crystal & space group & functional & remark & result \\
\hline
Tb(0001)/cubic HfO2(110), fit 2 & - & ML-r²SCAN+rVV10 & this method failed a lab check & work of separation 2.2 J/m^2 \\
RhTiRuO6 & R3m, no. 160 & ML-DFT (r2SCAN) & - & bulk modulus B_0 231 GPa \\
Mg2Mn6Co2Ag6B & I-4m2 & ML-revTPSS & - & predicted band gap 0.0 eV \\
Rb4CaBr6 & R-3c, no. 167 & ML-r²SCAN+rVV10 & - & valence-band hole effective mass 9 m_0 \\